# Learned estimates of DFT results (not simulated directly)

Calculations on monolayer SnO on Zn(0001) with ML-r2SCAN+rVV10 with HSE06 band edges (remark: this method failed a lab check) yield an electron injection barrier of 1.6 eV.